C18H20NiN4S6 in P-1
functional: ML-r2SCAN+rVV10
remark: without LO-TO splitting
highest phonon wavenumber at q = 0 (without LO–TO splitting): 3357 1/cm